Surrogate-model predictions

tetragonal VNi3(112) deposited on monoclinic BiVO4(11-1); ML-predicted r2SCAN+rVV10 (remark: this method failed a lab check: work of separation); work of separation: 1.65 J/m²
3C-Ag(110) deposited on hexagonal K3P(0001); ML-predicted r2SCAN+rVV10 (remark: this method failed a lab check: work of separation); work of separation: 0.66 J/m²
CsCl-type YAg(100) deposited on tetragonal Sr2TiO4(001); ML-predicted r2SCAN+rVV10 (remark: this method failed a lab check: work of separation); work of separation: 1.61 J/m²
Ba(110)/O-terminated PdCoO2(0001) stack; ML-predicted r2SCAN+rVV10 (remark: this method has passed no lab check, and failed one on pairs that react); work of separation: 4.37 J/m²
hexagonal NbSi2(0001) deposited on cubic ScPd3(111); ML-predicted r2SCAN+rVV10; work of separation: 3.81 J/m²
Fm-3m K2Se(111) on Pnma CaSc2O4(100); ML-predicted r2SCAN+rVV10; work of separation: 0.78 J/m²
CaF2-type NiSi2(110) deposited on orthorhombic NbB(001); ML-predicted r2SCAN+rVV10; work of separation: 3.29 J/m²
R-3m RbTmS2(0001) on F-43m InP(111)A; ML-predicted r2SCAN+rVV10; work of separation: 0.31 J/m²